Predictions of a model fitted to DFT for known or invented materials.

[ML-r2SCAN] tetragonal ScRuSn2 (space group I4/mmm, no. 139): interband contribution to ε_2 at 5 eV = 8.3
[ML-r2SCAN] Fe3Ca4Ga4 (space group Immm): interband contribution to ε_2 at 5 eV = 4.7
[ML-r2SCAN] monoclinic MgAlZr11 (space group C2/m, no. 12): interband contribution to ε_2 at 5 eV = 7.3
[ML-r2SCAN] tetragonal Hf5Rh4Mg (space group P4/mmm, no. 123): interband contribution to ε_2 at 5 eV = 12
[ML-r2SCAN] LaNb4Ga2 (space group Cmmm): interband contribution to ε_2 at 5 eV = 10
[ML-r2SCAN] tetragonal Ni2ZnSi (space group I4/mmm, no. 139): interband contribution to ε_2 at 5 eV = 9
[ML-r2SCAN] monoclinic Mg5Zn6Ag5Sn3Au20 (space group C2/m, no. 12): interband contribution to ε_2 at 5 eV = 4.1
[ML-r2SCAN] Sc2Ni2Nb (space group C2/c): interband contribution to ε_2 at 5 eV = 8.0
[ML-r2SCAN] SrPtCu2 (space group R3m): interband contribution to ε_2 at 5 eV = 3.9
[ML-r2SCAN] tetragonal HfCoCuAl (space group P4/nmm, no. 129): interband contribution to ε_2 at 5 eV = 11
[ML-r2SCAN] V3CrAg9W7 (space group P-3): interband contribution to ε_2 at 5 eV = 9
[ML-r2SCAN] CoNiTeP (space group Pnma): interband contribution to ε_2 at 5 eV = 9
[ML-r2SCAN] tetragonal La2Pd4Ga3Bi (space group P-4m2, no. 115): interband contribution to ε_2 at 5 eV = 7.4
[ML-r2SCAN] rhombohedral Sc8P3NO4 (space group R-3m, no. 166): interband contribution to ε_2 at 5 eV = 6.0
[ML-r2SCAN] hexagonal Sc6GeTe2 (space group P-62m, no. 189): interband contribution to ε_2 at 5 eV = 8.1
[ML-r2SCAN] orthorhombic Fr8Cd2Ge (space group Immm, no. 71): interband contribution to ε_2 at 5 eV = 1.7